Machine-learning estimates, not calculations

cubic KBr(100) covered by tetragonal Nb5Si3(100)
functional: ML-predicted r2SCAN+rVV10
remark: this method failed a lab check: work of separation
work of separation per unit area: 0.7 J/m2

Fm-3m ZrC(100) on Pm-3m VIr3(100)
functional: ML-predicted r2SCAN+rVV10
work of separation per unit area: 3.9 J/m2

Pd(111)/YF3(010)
functional: ML-predicted r2SCAN+rVV10
remark: this method failed a lab check: a work of adhesion's change between two substrates
interface separation energy: 0.5 J/m2

HfO2(010) (Pbca) covered by orthorhombic Y4C5(110)
functional: ML-predicted r2SCAN+rVV10
remark: this method failed a lab check: work of separation
work of separation per unit area: 1.9 J/m2

tetragonal LiOH(001) covered by hexagonal TiSe(10-10)
functional: ML-predicted r2SCAN+rVV10
remark: this method failed a lab check: work of separation
work of separation per unit area: 0.2 J/m2

hexagonal Ta2GaC(0001) covered by cubic HoTl(111)
functional: ML-predicted r2SCAN+rVV10
work of separation per unit area: 3.2 J/m2

α2-Ti3Al(20-21) covered by tetragonal TiAl(001)
functional: ML-predicted r2SCAN+rVV10
work of separation per unit area: 4.4 J/m2

monoclinic Pd5B2(100) covered by fcc Al(110)
functional: ML-predicted r2SCAN+rVV10
work of separation per unit area: 3.9 J/m2

R32 Ni3S2(01-12) on Fd-3m Y2Ti2O7(110)
functional: ML-predicted r2SCAN+rVV10
remark: this method failed a lab check: work of separation
work of separation per unit area: 0.8 J/m2

cubic YZn(110) covered by cubic ScAl3(111)
functional: ML-predicted r2SCAN+rVV10
work of separation per unit area: 2.4 J/m2

cubic MgS(100) covered by trirutile MgSb2O6(001)
functional: ML-predicted r2SCAN+rVV10
work of separation per unit area: 1.1 J/m2

tetragonal MoO2(100) covered by C40 TaGe2(10-11)
functional: ML-predicted r2SCAN+rVV10
work of separation per unit area: 1.4 J/m2

P-AuBr(001) covered by cubic YPd3(111)
functional: ML-predicted r2SCAN+rVV10
remark: this method failed a lab check: work of separation
work of separation per unit area: 0.9 J/m2

rhombohedral Ti2O3(11-20) covered by L10 NbIr(101)
functional: ML-predicted r2SCAN+rVV10
work of separation per unit area: 3.6 J/m2

Heusler Co2MnSn(111) covered by rhombohedral Y2C(0001)
functional: ML-predicted r2SCAN+rVV10
work of separation per unit area: 3.6 J/m2

C40 NbGe2(10-11) covered by tetragonal Nb4N5(100)
functional: ML-predicted r2SCAN+rVV10
work of separation per unit area: 2 J/m2

anti-Ruddlesden-Popper Ca4P2O(001) covered by tetragonal NdOBr(001)
functional: ML-predicted r2SCAN+rVV10
work of separation per unit area: 0.3 J/m2

CsCl-type NdZn(110) covered by cubic YH2(111)
functional: ML-predicted r2SCAN+rVV10
work of separation per unit area: 1.5 J/m2

rhombohedral Sb(0001) covered by cubic RuAl(100)
functional: ML-predicted r2SCAN+rVV10
work of separation per unit area: 3.6 J/m2

orthorhombic Sb2S3(100) covered by rhombohedral NiS(11-20)
functional: ML-predicted r2SCAN+rVV10
remark: this method failed a lab check: work of separation
work of separation per unit area: 0.4 J/m2

cubic K2Pt(110) covered by orthorhombic Si2N2O(100)
functional: ML-predicted r2SCAN+rVV10
work of separation per unit area: 2.1 J/m2

trigonal Ni2In3(01-11) covered by tetragonal Hf2Ge(101)
functional: ML-predicted r2SCAN+rVV10
work of separation per unit area: 2.5 J/m2

orthorhombic NaAlF4(010) covered by cubic SrMg(110)
functional: ML-predicted r2SCAN+rVV10
remark: this method failed a lab check: work of separation
work of separation per unit area: 0.3 J/m2

Ni(001) on MgO(110) (rock salt structure)
functional: ML-predicted r2SCAN+rVV10
remark: this method failed a lab check: a work of adhesion's change between two substrates
interface separation energy: 2.4 J/m2

tetragonal MnAl(001) covered by cubic ZrRu(100)
functional: ML-predicted r2SCAN+rVV10
work of separation per unit area: 4.6 J/m2

P63mc Ru7B3(0001) on P-3m1 NiTe2(0001)
functional: ML-predicted r2SCAN+rVV10
work of separation per unit area: 2.9 J/m2

Pm-3m BaZrO3(100) on I-4 ZnIn2Se4(100)
functional: ML-predicted r2SCAN+rVV10
work of separation per unit area: 0.3 J/m2

Im-3m Ta(100) on Fm-3m InTe(100)
functional: ML-predicted r2SCAN+rVV10
work of separation per unit area: 2.3 J/m2

Im-3m Nb(100) on Cmce Ta3I7(001)
functional: ML-predicted r2SCAN+rVV10
remark: this method failed a lab check: work of separation
work of separation per unit area: 1 J/m2

cubic NaBr(100) covered by cubic BeS(100)
functional: ML-predicted r2SCAN+rVV10
work of separation per unit area: 0.5 J/m2

hexagonal Pm(0001) covered by tetragonal CuAl2(110)
functional: ML-predicted r2SCAN+rVV10
work of separation per unit area: 2.7 J/m2

cubic ZnSe(110) covered by tetragonal CuInS2(101)
functional: ML-predicted r2SCAN+rVV10
work of separation per unit area: 0.4 J/m2